Machine-learning estimates, not calculations

compound, functional, remark, result
La(110) [Fm-3m]/ZrB2(10-11) [P6/mmm] interface, ML-predicted r2SCAN+rVV10, -, work per unit area to separate the interface into two free surfaces 2.77 J/m²
Ta(110) [Im-3m]/Sr4P2O(001) [I4/mmm] interface, ML-predicted r2SCAN+rVV10, this method failed a lab check: work of separation, work per unit area to separate the interface into two free surfaces 1.54 J/m²
MgAu(110) [Pm-3m]/Ba3V2O8(01-12) [R-3m] interface, ML-predicted r2SCAN+rVV10, this method failed a lab check: work of separation, work per unit area to separate the interface into two free surfaces 0.93 J/m²
Fm-3m Ag(100) on Cmcm Nb2B3(010), ML-predicted r2SCAN+rVV10, -, work per unit area to separate the interface into two free surfaces 2.7 J/m²
FePt(001) [P4/mmm]/CaF2(111) [Fm-3m] interface, ML-predicted r2SCAN+rVV10, this method failed a lab check: work of separation, work per unit area to separate the interface into two free surfaces 0.69 J/m²
P63/mmc Ti(0001) on Pnna GeAsSe(001), ML-predicted r2SCAN+rVV10, this method failed a lab check: work of separation, work per unit area to separate the interface into two free surfaces 2.47 J/m²
YZn(100) [Pm-3m]/TiRu(100) [Pm-3m] interface, ML-predicted r2SCAN+rVV10, -, work per unit area to separate the interface into two free surfaces 4.23 J/m²
CoAl(110)/rutile-structured SiO2(100) stack, ML-predicted r2SCAN+rVV10, this method failed a lab check: a work of adhesion's change between two substrates, reversible work per unit area to separate the interface into two free surfaces 0.44 J/m²